ML estimates for real and hypothetical materials

ML-DFT-r2SCAN gives one calcium and one arsenic atom with their lattice sites swapped in CaAs₂O₆ in P3̄1m (charge: 0) an E_f (close antisite pair) of 7.41 eV.